Rough figures, taken from calculations and perturbed at random

crystal & case & theory & transition level below conduction band (0/-1) [eV] \\
\hline
zircon, ZrSiO4 & Al on the Si sublattice with a vacancy on the O sublattice as its nearest neighbour & approximate HSE06 & 2.05 \\